A fitted model's guesses for known or invented materials (not first-principles results).

We ran ML-DD-RSH-CAM with spin-orbit coupling on Ag2Ca2MgSn2Te6 (R3m) and found that its predicted electronic band gap is 0.86 eV.

We ran ML-r2SCAN meta-GGA on ZrNi4Si3 (P4/mmm, no. 123) and found that its enthalpy of formation is -0.67 eV per atom.

When AlAs0.8125P0.1875/AlAs0.4375Sb0.5625 on In0.25Ga0.75As(001) is calculated with ML-HSE06+SOC (remark: this method failed a lab check), the Ec(AlAs0.4375Sb0.5625) - Ec(AlAs0.8125P0.1875) is 0.24 eV.

When CsLiTbYCd2Te6 (C2/c) is calculated with ML-r2SCAN meta-GGA, the bulk modulus is 23.9 GPa.

We ran ML-r2SCAN meta-GGA on TiIr3 in contact with GaAs (110) and found that its interfacial energy per unit area (γ_int) is 0.84 J/m^2.

When the (010) surface of AuPd2Te2 (Ibam) is calculated with ML-r2SCAN meta-GGA, the r²SCAN adsorption energy of OOH is 4.48 eV.

We ran ML-r2SCAN meta-GGA on SrAg3Ga9 (Imma, no. 74) and found that its enthalpy of formation is -0.09 eV per atom.

When MgGa2Te4 (P2/m, no. 10) is calculated with ML-r2SCAN meta-GGA, the enthalpy of formation is -0.55 eV per atom.